# Estimates from a network trained on simulations for known or invented materials (not first-principles results)

Formula; Space group; Case; Theory; Remark; (0/+) donor level above the valence band [eV]
WLu6O12; R-3, No. 148; Lu_{W}; ML-r2SCAN with HSE06 band edges; further charges may be stable; 0.7
Na2CN2 (disodium cyanamide); I4/mmm, No. 139; V_{N}; ML-HSE; further charges may be stable; 3.5
Cd5TeS4; R3m, No. 160; Te_{Cd}; ML-r2SCAN+rVV10 with HSE06 band edges; further charges may be stable; 0.0
Al2GaCoO6; Cm, No. 8; N_{Al}; ML-HSE; further charges may be stable; 1.6
SiO2 (silica); P3_221, No. 154; Sn_{Si}; ML-HSE; further charges may be stable; 0.9
SnP2O7 (tin(IV) pyrophosphate); P2_1/c, No. 14; Co_{Sn}; ML-HSE; further charges may be stable; 0.3
TiCa2O4; Pnma, No. 62; Cl_{O}; ML-r2SCAN with HSE06 band edges; further charges may be stable; 4.3
Au3Ga2S5O20; R3m, No. 160; O_{Au}; ML-r2SCAN with HSE06 band edges; further charges may be stable; 0.8
SnTiO4; I4_1md, No. 109; Nb_{Ti}; ML-r2SCAN with HSE06 band edges; further charges may be stable; 3.0
C10H8N2OS2; P-1, No. 2; V_{H}; ML-HSE; further charges may be stable; 1.0
Zr3ScN5; P6_3/mmc, No. 194; Nb_{Zr}; ML-HSE; further charges may be stable; 1.5
Bi9Ag3In8S26; R-3m, No. 166; Ni_{Ag}; ML-r2SCAN with HSE06 band edges; further charges may be stable; 0.7
PtS2 (platinum disulfide); R-3m, No. 166; Cl_{S}; ML-HSE; further charges may be stable; 1.2
Li4Sb3NbO12; R3; O vacancy; ML-HSE; further charges may be stable; 3.1
ZrHf3O8; I-42m, No. 121; Nb_{Hf}; ML-r2SCAN with HSE06 band edges; further charges may be stable; 4.0
TiP4O12; C2/c, No. 15; Ti_{P}; ML-HSE; further charges may be stable; 1.1
NASICON-type RbSn2P3O12; -; N_{O}; ML-r2SCAN with HSE06 band edges; further charges may be stable; 1.4
CaZrS3 (calcium zirconium sulfide); Pnma, No. 62; La_{Ca}; ML-HSE; further charges may be stable; 2.1
Ag2HgSiS4; Pc; Hg on Ag's site; ML-r2SCAN with HSE06 band edges; further charges may be stable; 1.9
Lu20RbK3S32; P-42_1m, No. 113; Lu_{K}; ML-r2SCAN with HSE06 band edges; further charges may be stable; 2.7
Sn2Cu5Sc5Sr3Te5Se10; Cmcm, No. 63; I_{Te}; ML-r2SCAN with HSE06 band edges; further charges may be stable; 1.0
CdS; P63mc; interstitial Cd; ML-DD-RSH-CAM; further charges may be stable; 2.6
BaNi2S4; P21/m; La on Ba's site; ML-r2SCAN with HSE06 band edges; further charges may be stable; 1.4
Cd4Se3S; P2_1, No. 4; Br_{Se}; ML-HSE; further charges may be stable; 1.7